Machine-learning estimates for known or invented materials:

Calculations on TaNi₂ on a 3C-SiC(110) substrate with ML-r2SCAN with HSE06 band edges (remark: this method failed a lab check) yield an n-type Schottky barrier of 0.66 eV.
With ML-r2SCAN, we obtain for CaCs₂Zn₅ (Amm2, #38) a B_0 of 17.5 GPa.
Calculations on Ca₂K₃O₆Ru (C2/m, #12) with ML-r2SCAN yield an estimated energy gap of 1.70 eV.
Calculations on CdFeO₆Ti₂ (P1̄, #2) with ML-r2SCAN+U yield an estimated energy gap of 1.95 eV.
Calculations on the (201̄) face of Cd₃F₁₂HgNa₄ (C2/m, #12) with ML-r2SCAN+rVV10 yield a surface energy σ of 0.51 J m-2.
With ML-r2SCANh, we obtain for Cl₄K₂O₂Os (I4/mmm, #139) a ΔE_f of -1.52 eV atom⁻¹.
With ML-r2SCAN+rVV10, we obtain for the (311) face of GaH₃Li (C2/m, #12) an E_vac − E_VBM of 5.79 eV.
With ML-r2SCAN+rVV10, we obtain for (HfO₂)₀.₇₄(MgO)₀.₂₁₉(La₂O₃)₀.₀₄₂ glass (remark: a learned potential made the glass) an energy of formation ΔE_f of -3.62 eV atom⁻¹.
With ML-r2SCAN, we obtain for BaLi₂SnTe₄ (I222, #23) a G of 11.7 GPa.
Calculations on C11H13PbN5Se4 (P-1) with ML-r2SCAN+rVV10 yield an estimated energy gap of 1.67 eV.
With ML-HSE06, we obtain for La2CuMnS5 (Cmc21) an estimated energy gap of 0.00 eV.
Calculations on the interface of Al₀.₂₅In₀.₇₅P with Mg₀.₃₇₅Cd₀.₆₂₅Se, strained to InP (001) with ML-HSE06 + SOC (remark: this method failed a lab check) yield a valence band discontinuity ΔE_v (positive if higher in In₀.₇₅Al₀.₂₅P) of 0.56 eV.
Calculations on In₇Sb₁₂Te₈₁ glass (at.%) with ML-HSE06 (remark: a learned potential made the glass) yield an estimated energy gap excluding band tails of 1.12 eV.
With ML-HSE06 + SOC, we obtain for the interface of Ga₀.₈₁₂₅Al₀.₁₈₇₅As with Zn₀.₈₁₂₅Mg₀.₁₈₇₅S₀.₁₈₇₅Se₀.₈₁₂₅, strained to GaP (110) (remark: this method failed a lab check) a valence band discontinuity ΔE_v (positive if higher in Al₀.₁₈₇₅Ga₀.₈₁₂₅As) of 1.19 eV.
Calculations on Pbam Bi2Al4O9(100) on R3m MoS2(0001) with ML-r2SCAN+rVV10 with HSE06 band edges yield a valence band discontinuity ΔE_v (positive if higher in Bi₂Al₄O₉) of -0.08 eV.
Calculations on Ga migration by the vacancy mechanism in SrGa3 (P63/mmc) (path: the easiest) with ML-r2SCAN on a learned potential's paths yield an activation energy for migration of 0.41 eV.